These calculated values have been blurred a little, so none is exact

Crystal  System  Theory  Remark  Association energy (energy cost of separating the pair) for (C_Al-Hf_Al) (q = -4) formed from C_Al (q = -3) + Hf_Al (q = -1) [eV]
corundum (Al2O3)  complex formed by a carbon substitutional on aluminum and a hafnium substitutional on aluminum  approximate HSE06  C_Al–Hf_Al(-4) can rearrange into a lower defect; C_Al–Hf_Al(-4) has rearranged away from the named sites; the host may rearrange around C_Al–Hf_Al(-4); C_Al–Hf_Al(-4) may not be converged; the host may rearrange around C_Al(-3)  4.21